Estimates for ideal, clean interfaces

Calculations on Pm-3m HoMg(110) on Pmc21 AlGaN2(010) [wurtzite (10-10)] with ML-estimated r2SCAN+rVV10 (remark: this method failed a lab check: work of separation) yield a W_sep of 2.8 J m-2.
With ML-estimated r2SCAN+rVV10, we obtain for a P6/mmm ScB2 (11-20)/Pm-3m TbHg (100) stack a W_sep of 3 J m-2.